Surrogate-model predictions for materials that may not exist

Calculations on a Sr-on-Tb substitution (SrTb) in MgTb₂Te₄ (Fd3̄m) (under the most favorable growth conditions for the defect) with ML-r2SCAN+rVV10 with HSE06 band edges (remark: further charges may be stable) yield a formation energy with Fermi level in mid gap of 0.82 eV.

With ML-r²SCAN, we obtain for dilute-limit Nb incorporation in Mo (Im3̄m) a heat of solution from its element of -0.48 eV.

With ML-r2SCAN, quasi-harmonic to first order, we obtain for Cu29O16 (I-4) a mean linear thermal expansion at 300 K by r2SCAN of 6.1 10⁻⁶/K.

With ML-HSE06 with spin–orbit coupling, we obtain for a Si₀.₆₈₇₅Ge₀.₃₁₂₅/Si₀.₂₅Ge₀.₇₅ heterostructure, (001) orientation, at the in-plane lattice constant of Si (remark: this method failed a lab check) a hole barrier from the first layer into the second of -0.46 eV.

Calculations on MgNi₅O₅P₄V (P2/c) with ML-r2SCAN+U (remark: without LO-TO splitting) yield a highest zone-center phonon frequency of 688 cm-1.

With ML-r2SCAN+rVV10, we obtain for bilayer HfOTe (remark: this method failed a lab check) a work of separation of 0.321 J/m².

Calculations on a film of ErBi on Si(110), with interfacial S with ML-r2SCAN with HSE06 band edges (remark: this method failed a lab check; 4f levels left out) yield an electron barrier of 0.49 eV.

With ML-r2SCAN+rVV10, we obtain for Pt₃Sn(111) bonded to OsO₂(110) (remark: this method failed a lab check) a work of separation of 1.77 J/m².

With ML-r2SCAN+U, we obtain for Ni(BF4)F (P4/n) (remark: without LO-TO splitting) a highest zone-center phonon frequency of 1100 cm-1.

Calculations on Ga₅In₃O₁₂ (Cm) with ML-r2SCAN and HSE06 yield a static dielectric constant of 11.5.

With ML-DD-r2SCANH with spin-orbit coupling, we obtain for KMoO₆V (P4₃22) a predicted band gap of 4.33 eV.

With ML-r2SCAN+rVV10, we obtain for a hexagonal Mg(0001)/orthorhombic CaTiO₃(001) junction (remark: this method failed a lab check) a work of separation of 1.10 J/m².

With ML-r2SCAN+rVV10, we obtain for H₁₅C₁₀Br₅O₄ (P2₁) a hole mass of 8.6 m_e.

With ML-r²SCAN, we obtain for a single Al ↔ Ge site swap in Al₂Ge₂Sc (P3̄m1) (charge: 0) an energy to exchange two nearby atoms of 1.42 eV.

With ML-r²SCAN, we obtain for the crystalline V₃TaN₄–a-HfSiO₄ interface (remark: a learned potential made the glass; this method failed a lab check) an effective work function of 4.07 eV.

With ML-r²SCAN, we obtain for a film of La₃In on GaP(110) an interface energy of -1.89 J/m².

With ML-r²SCAN, we obtain for a neutral vacancy on the Sr sublattice (VSr) in As₂LiPd₂Sr (P3̄m1) (in the strontium-rich limit) a formation energy of 4.49 eV.

With ML-r2SCAN+rVV10, we obtain for CsMgTl₁₁ (C2/m) a shear modulus of 6.3 GPa.

Calculations on a single Zn ↔ Si site swap in SiZn₃ (Pmmn) (charge: 0) with ML-r²SCAN yield an energy to exchange two nearby atoms of 0.07 eV.

Calculations on GaNi₂Sc₂ (P4/mbm) with ML-r²SCAN yield a bulk modulus of 113 GPa.

With ML-r²SCAN, we obtain for a neutral P vacancy in Ba2Hf8As3P9 (R-3c) (P-rich) a formation energy of 2.67 eV.

Calculations on amorphous Si65Fe35 oxide with ML-r2SCAN+rVV10 (remark: a learned potential made the glass) yield a Young's modulus of 62 GPa.

Calculations on K₄NaNb₅O₁₅ (Pm) with ML-HSE yield a predicted band gap of 3.23 eV.

With ML-r2SCAN+rVV10 with HSE06 band edges, we obtain for the body-centered cubic Na(110)/cubic SnF₃(100) interface (remark: this method failed a lab check) an electron barrier of 0.41 eV.

With ML-r²SCAN, we obtain for monoclinic BaO₅Si₂ (remark: without LO-TO splitting) a highest zone-center phonon frequency of 1163 cm-1.

Calculations on Li vacancy in RbLiHgS2 (I-4m2) with ML-DD-RSH-CAM (remark: further charges may be stable) yield a transition level above valence band (+1/0) of 0.57 eV.

With ML-HSE06 with spin–orbit coupling, we obtain for an In₀.₁₂₅Al₀.₈₁₂₅Ga₀.₀₆₂₅As₀.₆₈₇₅P₀.₃₁₂₅/Al₀.₇₅Ga₀.₂₅As₀.₈₇₅Sb₀.₁₂₅ heterostructure, (110) orientation, at the in-plane lattice constant of InP (remark: this method failed a lab check) a hole barrier from the first layer into the second of -0.27 eV.

With ML-r²SCAN, we obtain for C₁₃H₁₉F₂NO₅ (P1̄) a bulk modulus of 12.0 GPa.

With ML-r2SCAN+rVV10 with HSE06 band edges, we obtain for hexagonal BeO(112̄0) on PbFCl-type LaSF(001), fit 2 a valence offset (film less substrate) of -1.63 eV.

With ML-r2SCAN+rVV10, we obtain for the (0001) surface of BeInAsTe (R3m) an ionization energy of 5.27 eV.

Calculations on the a-Hf₀.₈Sc₀.₂O₁.₉/GaN insulator-semiconductor interface with ML-r2SCAN with hybrid band edges (remark: a learned potential made the glass; this method failed a lab check) yield an electron barrier of 1.86 eV.

Calculations on a Hg₀.₆₈₇₅Zn₀.₃₁₂₅Te/Cd₀.₅Mg₀.₅Te heterostructure, (001) orientation, at the in-plane lattice constant of Hg₀.₄₃₇₅Cd₀.₅₆₂₅Te with ML-HSE06 with spin–orbit coupling (remark: this method failed a lab check) yield a hole barrier from the first layer into the second of 0.69 eV.